Surrogate-model predictions

According to ML-r²SCAN, Re migration by the interstitial mechanism in HfO2 (space group P21/c) (monoclinic, charge +1) has a migration barrier of 3.23 eV.